triclinic Mg8Cd4SiTe8Pt3W8 [P-1, No. 2] was studied in ML-r²SCAN + SOC, where its k-linear spin-splitting coefficient of the valence band equals 0.0002 eV Å.
rhombohedral K2SrGeS4 [R3c, No. 161] was studied in ML-r²SCAN shifted to the HSE06 gap, where its νd equals 20.6.